{"compound": "CaNiPd14Rh3Au", "space_group": "Amm2", "system": "palladium vacancy hopping, path: the easiest", "method": "ML-r²SCAN on a learned potential's paths", "migration energy [eV]": 0.9}
{"compound": "arsenic trisulfide (As2S3)", "space_group": "Pcca", "system": "diffusion of interstitial sulfur, path: the easiest", "method": "ML-r²SCAN+rVV10 on a learned potential's paths", "migration energy [eV]": 0.5}